Ga/SiGe(110) contact by ML-r2SCAN with HSE06 band edges (remark: this method failed a lab check) → electron barrier height 0.89 eV
calcium phosphide Ca3P4 (space group Fdd2, No. 43) by ML-r2SCAN+rVV10 → valence-band hole effective mass 1.52 m₀
magnesium boride MgB7 (space group Imma, No. 74), (011)-oriented surface, from the bulk band edges by ML-HSE → ionization potential 5.76 eV
Nb2O5/SiGe by ML-r2SCAN with hybrid band edges (remark: a learned potential made the glass; this method failed a lab check) → conduction-band offset ΔEc (Nb2O5 minus SiGe) 0.41 eV
Al4Sb3N(111) surface (space group P-43m, No. 215) by ML-r²SCAN → surface energy γ 0.49 J/m²
amorphous Mg0.53Si0.47O0.75N0.48 by ML-r²SCAN (remark: a learned potential made the glass) → estimated electronic gap counting tail states 3.09 eV
potassium lithium manganese chloride K3LiMn2Cl9 (space group P-3m1, No. 164) by ML-r2SCAN+U → Drude plasma energy ħΩ_p 0.92 eV
YTe on AlGaN2(0001) by ML-r2SCAN with HSE06 band edges (remark: this method failed a lab check) → electron barrier height 0.86 eV